Predictions of a model fitted to DFT for materials that may not exist:

1. Cd2GeSiAs4 [No. 82], substitutional C on the As site, growth conditions most conducive to defect formation: ML-r²SCAN+rVV10 with HSE06 band edges (remark: further charges may be stable) E_form (E_F at midgap) 2.45 eV
2. Li11TiP5 [No. 8], Li-on-P antisite, growth conditions most conducive to defect formation: ML-r²SCAN with HSE06 band edges (remark: further charges may be stable) E_form (E_F at midgap) 1.63 eV
3. AgHg2BS4 [No. 31], interstitial H atom, growth conditions most conducive to defect formation: ML-r²SCAN with HSE06 band edges (remark: further charges may be stable) E_form (E_F at midgap) 0.74 eV
4. Cu2BeSiSe4 [No. 121], substitutional F on the Se site, growth conditions most conducive to defect formation: ML-r²SCAN with HSE06 band edges (remark: further charges may be stable) E_form (E_F at midgap) 2.18 eV
5. Mg2AsN3 [No. 36], interstitial Cu atom: an ML model of the study of a defect (r²SCAN, against HSE06's band edges) (remark: further charges may be stable) E_f(defect) at E_F = (E_V + E_C)/2 for the most favorable chemical potentials 3.69 eV
6. CuCdGaS3 [No. 8], substitutional Sn on the Ga site, growth conditions most conducive to defect formation: ML-r²SCAN with HSE06 band edges (remark: further charges may be stable) E_form (E_F at midgap) 0.70 eV
7. Li3Nb8Ag21Te32 [No. 63], Te self-interstitial, growth conditions most conducive to defect formation: ML-r²SCAN+rVV10 with HSE06 band edges (remark: further charges may be stable) E_form (E_F at midgap) 1.10 eV
8. cesium monoantimonide [No. 19], substitutional Sr on the Cs site, growth conditions most conducive to defect formation: ML-r²SCAN with HSE06 band edges (remark: further charges may be stable) E_form (E_F at midgap) 0.59 eV
9. Ca2Bi2Se5 [No. 164], substitutional Sb on the Se site, growth conditions most conducive to defect formation: ML-r²SCAN+rVV10 with HSE06 band edges (remark: further charges may be stable) E_form (E_F at midgap) 0.71 eV
10. BaY2S4 [No. 63], Ba-on-S antisite, growth conditions most conducive to defect formation: ML-r²SCAN+rVV10 with HSE06 band edges (remark: further charges may be stable) E_form (E_F at midgap) 1.52 eV
11. NaCo5S8 [No. 12], substitutional P on the S site: an ML model of the study of a defect (r²SCAN+rVV10, against HSE06's band edges) (remark: further charges may be stable) E_f(defect) at E_F = (E_V + E_C)/2 for the most favorable chemical potentials 1.21 eV
12. Zn2Sn2As3P [C2], Te on P's site, in the growth that favours it most: ML-r²SCAN+rVV10 with HSE06 band edges (remark: further charges may be stable) E_form (E_F at midgap) 0.65 eV
13. ScInSe2 [R3m], Ho on Sc's site, in the growth that favours it most: ML-r²SCAN+rVV10 with HSE06 band edges (remark: further charges may be stable) E_form (E_F at midgap) 0.14 eV
14. FrSbO3 [No. 148], missing O atom, growth conditions most conducive to defect formation: ML-r²SCAN with HSE06 band edges (remark: further charges may be stable) E_form (E_F at midgap) 0.60 eV
15. InAlP2 [No. 115], P self-interstitial, growth conditions most conducive to defect formation: ML-r²SCAN with HSE06 band edges (remark: further charges may be stable) E_form (E_F at midgap) 2.95 eV
16. strontium molybdate [No. 14], substitutional Na on the Sr site, growth conditions most conducive to defect formation: ML-r²SCAN with HSE06 band edges (remark: further charges may be stable) E_form (E_F at midgap) 0.55 eV